Machine-learning estimates, not calculations

ML-predicted hybrid DFT (HSE06) gives B replacing Hf adjacent to the O self-interstitial in o-hafnia (Pca2_1, orthorhombic) a binding energy Eb (positive means attraction) for B_Hf′ + O_i× ⇌ (B_Hf–O_i)′ of 0.94 eV.